NaCl(100) [Fm-3m]/CdSe(10-10) [P63mc] interface by ML-r²SCAN+rVV10 with HSE06 band edges → ΔEv (NaCl relative to CdSe) -2.24 eV
amorphous Co83Fe6Ni4P7 alloy by ML-r2SCAN meta-GGA (remark: a learned potential made the glass; the modulus is about 15% above a fully relaxed glass's) → tensile modulus 155 GPa
a-Al0.65Ti0.35O1.675 by ML-r2SCAN meta-GGA (remark: a learned potential made the glass) → low-frequency dielectric constant 14.3
Sc2S3(001) [Fddd]/Ga2AsP(100) [P-4m2] [zincblende (110)] interface by ML-r²SCAN+rVV10 with HSE06 band edges → ΔEv (Sc2S3 relative to Ga2AsP) -1.17 eV